Machine-learning estimates for real and hypothetical materials (not first-principles results).

Task: estimate the ML-r²SCAN+rVV10 result for amorphous Ni94Si6 at 2.745 g/cm³ (remark: a learned potential made the glass).
Answer: Young's modulus 198 GPa